Output of a DFT surrogate (not calculations):

With ML-r2SCAN, we obtain for LaHf2Cu in P4mm an absorption of a small sphere in water (400 to 700 nm) of 16.5 μm²/μm³.
With ML-r2SCAN, we obtain for tetragonal CrMn7 in I4/mmm an absorption of a small sphere in water (400 to 700 nm) of 14.7 μm²/μm³.
With ML-r2SCAN, we obtain for trigonal Ti5MnC6 in P3 an absorption of a small sphere in water (400 to 700 nm) of 11.5 μm²/μm³.
With ML-r2SCAN+rVV10, we obtain for U6Si2AsS3 in C2/m an absorption of a small sphere in water (400 to 700 nm) of 16.3 μm²/μm³.
With ML-r2SCAN, we obtain for monoclinic TiC6Rh2 in C2/m an absorption of a small sphere in water (400 to 700 nm) of 16.2 μm²/μm³.
With ML-r2SCAN, we obtain for orthorhombic CuPd7O8 in Cmcm an absorption of a small sphere in water (400 to 700 nm) of 13.8 μm²/μm³.
With ML-r2SCAN, we obtain for hexagonal CuRhPt2 in P-6m2 an absorption of a small sphere in water (400 to 700 nm) of 12.3 μm²/μm³.
Calculations on triclinic Mg2Au6ZnAl in P-1 with ML-r2SCAN yield an absorption of a small sphere in water (400 to 700 nm) of 15.4 μm²/μm³.